Machine-learning estimates for materials that may not exist.

hexagonal Mg(0001) with a hexagonal Ta₂AlC(0001) overlayer, coincidence cell 4; ML-r2SCAN+rVV10; V_CPD 1.2 eV
I4/mcm Cr5B3(112) on P63/mmc Er(0001), fit 3; ML-r2SCAN+rVV10; V_CPD 1.6 eV
tetragonal Pt₂Si(112) with a cubic VRh₃(110) overlayer; ML-r2SCAN+rVV10; V_CPD -1.1 eV
R-3m Ti5Al2C3(0001) on Pnma IrSi(101); ML-r2SCAN+rVV10; V_CPD -0.3 eV
P4/mbm Nb3Si2(110) on Cmcm CaAg(001); ML-r2SCAN+rVV10; V_CPD 1.5 eV
cubic TiW(111) [bcc (111)] with a tetragonal Zr₂Ni(211) overlayer; ML-r2SCAN+rVV10; V_CPD 0.2 eV
cubic NiMnSb(110) with a cubic Nb(110) overlayer, coincidence cell 4; ML-r2SCAN+rVV10; V_CPD 0.2 eV
cubic PaAs(100) with a hexagonal Lu(0001) overlayer; ML-r2SCAN+rVV10; V_CPD 0.3 eV